Properties predicted by machine learning for real and hypothetical materials (not simulated directly)

Task: estimate the ML-r²SCAN+rVV10 and r²SCAN result for SnSe [#62].
Answer: strongest infrared line's intensity 305 km/mol

Q: What does ML-DFT (r2SCAN) give for Ag3CuAlBS5 [#82]?
A: The strongest infrared line's intensity is 1483 km/mol.

Q: What does ML-DFT (r2SCAN) give for PtMgF6 [#148]?
A: The strongest infrared line's intensity is 951 km/mol.

Task: estimate the ML-DFT (r2SCAN) result for AuScSeS [P3m1].
Answer: strongest infrared line's intensity 1037 km/mol

Q: What does ML-DFT (r2SCAN) give for GaZn14Al7FrAs7Se16 [#2]?
A: The strongest infrared line's intensity is 802 km/mol.

Q: What does ML-r²SCAN+rVV10 and r²SCAN give for AlInZnSe4 [#82]?
A: The strongest infrared line's intensity is 555 km/mol.

Task: estimate the ML-DFT (r2SCAN) result for BeSrNa2SbAs [#146].
Answer: strongest infrared line's intensity 557 km/mol

Task: estimate the ML-DFT (r2SCAN) result for SrCa3O4 [#65].
Answer: strongest infrared line's intensity 1426 km/mol